| crystal | symmetry | method | birefringence Δn at long wavelengths |
|---|---|---|---|
| SrSnSiO5 | #15 | ML-r²SCAN shifted to the HSE06 gap | 0.03 |
| NaSrCrF6 | P21/c | ML-r²SCAN+U shifted to the HSE06 gap | 0.009 |
| CuGa3As2Te2 | #115 | ML-r²SCAN shifted to the HSE06 gap | 0.06 |
| CdTa(AlF4)F6 | #14 | ML-r²SCAN shifted to the HSE06 gap | 0.010 |
| PdRhF6 | R-3 | ML-r²SCAN shifted to the HSE06 gap | 0.26 |
| Ca2Cu[B(OH)4]2(OH)4 | #2 | ML-r²SCAN shifted to the HSE06 gap | 0.05 |
| C2H9ClGaN3O3S | #2 | ML-r²SCAN+rVV10 shifted to the HSE06 gap | 0.14 |
| Li2SnHgBr4Cl2 | R3 | ML-r²SCAN+rVV10 shifted to the HSE06 gap | 0.06 |
| Y2MnSbO7 | #12 | ML-r²SCAN shifted to the HSE06 gap | 0.13 |
| MgCdHgI2Br4 | #166 | ML-r²SCAN+rVV10 shifted to the HSE06 gap | 0.09 |
| C12H12N2O4 | P-1 | ML-r²SCAN+rVV10 shifted to the HSE06 gap | 0.4 |
| CuGa2AsSe2 | #36 | ML-r²SCAN+rVV10 shifted to the HSE06 gap | 0.14 |
| Li6Tl2TiO6 | #148 | ML-r²SCAN shifted to the HSE06 gap | 0.04 |
| Na7O2BrCl2 | #44 | ML-r²SCAN+rVV10 shifted to the HSE06 gap | 0.006 |
| Al2In2Se3S3 | Pmmm | ML-r²SCAN shifted to the HSE06 gap | 0.06 |
| C15F11ClP4 | #2 | ML-r²SCAN+rVV10 shifted to the HSE06 gap | 0.4 |
| SrMgSiS4 | #11 | ML-r²SCAN shifted to the HSE06 gap | 0.05 |
| Na2Nb2Te2S9O3 | P21/c | ML-r²SCAN shifted to the HSE06 gap + spin-orbit coupling | 0.4 |
| Sr2AlWO6 | #139 | ML-r²SCAN+U shifted to the HSE06 gap | 0.05 |
| Sr2Mg7F18 | P-1 | ML-r²SCAN shifted to the HSE06 gap | 0.005 |
| CeAgNbO5 | C2/c | ML-r²SCAN shifted to the HSE06 gap | 0.11 |
| BiBS3 | #148 | ML-r²SCAN+rVV10 shifted to the HSE06 gap | 0.4 |
| C12H24Cl2CaP6O7 | #5 | ML-r²SCAN+rVV10 shifted to the HSE06 gap | 0.04 |
| Tl2ZrBr5F | #107 | ML-r²SCAN+rVV10 shifted to the HSE06 gap | 0.03 |
| C8H6Ge2O2 | #2 | ML-r²SCAN+rVV10 shifted to the HSE06 gap | 0.23 |
| Ni3Mn3Os2O16 | #8 | ML-r²SCAN+U shifted to the HSE06 gap | 0.3 |
| Ni5Mn2O8 | #71 | ML-r²SCAN shifted to the HSE06 gap + spin-orbit coupling | 0.14 |
| Nd2RuSbO7 | #74 | ML-r²SCAN+U shifted to the HSE06 gap | 0.09 |
| BeCdZn2P4 | #4 | ML-r²SCAN shifted to the HSE06 gap | 0.16 |
| HgNb2O6 | Pbcn | ML-r²SCAN shifted to the HSE06 gap | 0.11 |
| Mg6Ti2MnGe3O18 | #180 | ML-r²SCAN+U shifted to the HSE06 gap | 0.05 |
| La3TaO7 | Cmcm | ML-r²SCAN shifted to the HSE06 gap | 0.03 |